Estimated by a model fitted to DFT

ML-estimated HSE06 hybrid DFT run on wurtzite ZnO [P63mc], La on Zn's site next to Mn on Zn's site finished: pair binding energy (positive if bound) for neutral pair from neutral constituents = 0.18 eV
ML-estimated HSE06 hybrid DFT run on ferroelectric orthorhombic HfO2, nearest-neighbor Ba_{Hf}–O_{i} pair (remark: shallow levels aren't counted) finished: (0/+1) thermodynamic transition level above the valence band edge = 0.85 eV
ML-predicted HSE06 hybrid DFT run on AlAs (aluminum arsenide), nearest-neighbor F_{As}–W_{Al} pair (remark: shallow levels aren't counted) finished: (+2/+3) thermodynamic transition level above the valence band edge = 0.33 eV
surrogate HSE06 hybrid DFT run on ZnSe (zinc selenide), Te_{i} migration, 2+ charge state finished: migration barrier = 0.9 eV
ML-estimated HSE06 hybrid DFT run on 2H-MoS2, nearest-neighbor Co_{i}–Mo_{i} pair (remark: shallow levels aren't counted) finished: (+1/+2) thermodynamic transition level above the valence band edge = 0.57 eV
ML-estimated HSE06 hybrid DFT run on Si, nearest-neighbor Bi_{Si}–Fe_{i} pair finished: pair binding energy (positive if bound) for Bi_{Si}^• + Fe_{i}^• → (Bi_{Si}–Fe_{i})^•• = -0.37 eV
surrogate HSE06 hybrid DFT run on h-BN [P63/mmc], Sb on B's site next to Sb on B's site finished: pair binding energy (positive if bound) for Fermi level in the middle of the gap = 0.65 eV
ML-predicted HSE06 hybrid DFT run on c-In2O3, nearest-neighbor F_{O}–S_{O} pair finished: pair binding energy (positive if bound) for F_{O}^• + S_{O}^•• → (F_{O}–S_{O})^••• = -0.45 eV
estimated HSE06 hybrid DFT run on ordered Hf0.5Zr0.5O2 [Pc, monoclinic], nearest-neighbor Mg_{Zr}–V_{Hf} pair, ordered alloy (remark: shallow levels aren't counted) finished: (-2/-1) thermodynamic transition level above the valence band edge = 1.57 eV
ML-estimated HSE06 hybrid DFT run on beta-Ga2O3 [C2/m, monoclinic], nearest-neighbor Ge_{Ga}–Ga_{i} pair finished: pair binding energy (positive if bound) for Fermi level in the middle of the gap = -1.07 eV
surrogate HSE06 hybrid DFT run on HfSiO4 [I4_1/amd, tetragonal], nearest-neighbor Ag_{Hf}–K_{i} pair finished: pair binding energy (positive if bound) for Fermi level at the valence band maximum = 0.51 eV
ML-estimated HSE06 hybrid DFT run on InGaZnO4 (indium gallium zinc oxide) [P2/m, monoclinic], nearest-neighbor Ag_{In}–Re_{Ga} pair, ordered alloy (remark: shallow levels aren't counted) finished: (0/+1) thermodynamic transition level above the valence band edge = 2.36 eV
ML-predicted HSE06 hybrid DFT run on rutile TiO2, nearest-neighbor Si_{O}–N_{i} pair finished: pair binding energy (positive if bound) for Si_{O}^•••••• + N_{i}^• → (Si_{O}–N_{i})^••••••• = 0.42 eV
ML-estimated HSE06 hybrid DFT run on GaN (gallium nitride), nearest-neighbor Nb_{Ga}–Nb_{Ga} pair (remark: shallow levels aren't counted) finished: (+2/+3) thermodynamic transition level above the valence band edge = 1.26 eV
estimated HSE06 hybrid DFT run on low quartz (SiO2), nearest-neighbor Br_{O}–Cu_{i} pair finished: pair binding energy (positive if bound) for neutral pair from neutral constituents = 3.4 eV
ML-predicted HSE06 hybrid DFT run on beta-Si3N4 [P63/m], Al on Si's site next to interstitial Na (remark: shallow levels aren't counted) finished: (0/+1) thermodynamic transition level above the valence band edge = 0.02 eV
estimated r2SCAN meta-GGA run on MgO (magnesium oxide), migration of the Sn_{Mg}–V_{Mg} pair, 2- charge state finished: migration barrier = 2.38 eV
estimated HSE06 hybrid DFT run on ZrO2 (zirconium oxide) [P4_2/nmc, tetragonal], Al_{i} migration, tetragonal, 3+ charge state finished: migration barrier = 2.08 eV
ML-estimated HSE06 hybrid DFT run on GaAs (gallium arsenide), nearest-neighbor Ta_{Ga}–C_{i} pair finished: pair binding energy (positive if bound) for Ta_{Ga}^× + C_{i}′ → (Ta_{Ga}–C_{i})′ = 0.89 eV
estimated HSE06 hybrid DFT run on α-Al2O3, nearest-neighbor Cl_{O}–Ni_{i} pair finished: pair binding energy (positive if bound) for Fermi level at the conduction band minimum = 0.95 eV
surrogate HSE06 hybrid DFT run on rutile GeO2 [P42/mnm], vacancy of Ge next to interstitial K finished: pair binding energy (positive if bound) for V_{Ge}′′′′ + K_{i}^• → (V_{Ge}–K_{i})′′′ = 3.42 eV
ML-predicted HSE06 hybrid DFT run on 4H-SiC, nearest-neighbor O_{C}–Sb_{C} pair finished: pair binding energy (positive if bound) for neutral pair from neutral constituents = 1.38 eV
ML-estimated HSE06 hybrid DFT run on ZnTe [F-43m], P on Te's site next to Sr on Zn's site finished: pair binding energy (positive if bound) for P_{Te}′ + Sr_{Zn}^× → (P_{Te}–Sr_{Zn})′ = 0.29 eV
surrogate r2SCAN meta-GGA run on hcp Ti [P6_3/mmc, No. 194], diffusion of Ti-site K via Ti vacancies finished: migration barrier = 1.23 eV